Machine-learned estimates follow: all values approximate what the named method would give, and none is a calculation or measurement. Some random noise has been added.

Based on surrogate HSE06 hybrid DFT, the association energy (positive = bound) for neutral defects for a complex of Ge at the W position and a vacant W site in 2H-tungsten diselenide is estimated at 0.31 eV.
Note on a complex of a substitutional germanium impurity at the magnesium site and a substitutional cadmium impurity at the magnesium site in B1 MgO: E_bind for neutral defects (positive if bound) with surrogate HSE06 hybrid DFT is 1.4 eV.
In the surrogate HSE06 hybrid DFT description of substitutional Sb on the Mo site adjacent to Fe substituting for Mo in single-layer MoSe2 (remark: all defects neutral), the binding energy is about 1.1 eV.
Based on surrogate HSE06 hybrid DFT, the association energy for neutral defects (isolated defects minus complex) for a defect pair of Mo incorporated on the Zn sublattice and Ag incorporated on the Zn sublattice in zinc-blende ZnTe is estimated at 2.4 eV.
In surrogate HSE06 hybrid DFT, the E_b (positive = bound) for neutral defects associated with a pair made of a F substitutional on O and a Br substitutional on O (F_O–Br_O) in m-HfO2 is 0.1 eV.
Property: neutral complex binding energy; system: a pair of adjacent defects in single-layer MoS2 comprising an adsorbed Na atom and substitutional Sb on the S site; surrogate HSE06 hybrid DFT value: 1.6 eV.
Note on a zinc–copper defect pair (Zn_i–Cu_i) in ordered Hf0.5Zr0.5O2 (Pc, #7, an ordered alloy): binding energy for neutral pair from neutral constituents (positive if bound) with surrogate HSE06 hybrid DFT is 0.3 eV.
The short answer is that the surrogate HSE06 hybrid DFT Eb (energy released on pairing) for neutral pair from neutral constituents for a vacancy of Al next to S on As's site in zinc-blende AlAs (F-43m) is 2.70 eV.
When a pair made of substitutional Br on the C site and the O interstitial in 4H-SiC (P6_3mc) is treated with surrogate HSE06 hybrid DFT, the binding energy of the complex (neutral pair from neutral constituents, energy released on pairing) is 2.54 eV.
When the Nb_Zn–Crᵢ center in wurtzite zinc oxide (P6₃mc) is treated with surrogate HSE06 hybrid DFT, the E_b (positive if bound) for neutral defects is 0.77 eV.
In this work, the binding energy (neutral defects, isolated defects minus complex) for the complex formed by a silver interstitial and indium-site bismuth in bixbyite indium oxide at the surrogate HSE06 hybrid DFT level is 0.4 eV.
